# ML estimates (not calculations)

Ta4Ti8Al6Cr6Au3C9 [P4/mmm]; ML-DFT-r2SCAN; interband part of Im ε(ω) at a photon energy of 0.75 eV: 37.1